Estimated by a model fitted to DFT

With ML-estimated HSE, we obtain for a complex of a chlorine atom occupying a silicon lattice site and hydrogen in an interstitial position (Cl_Si–H_i) in 3C-carborundum (space group F-43m) a binding energy (positive if they attract) (Cl_Si(+1) + H_i(-1) → Cl_Si–H_i(0)) of 1.84 eV.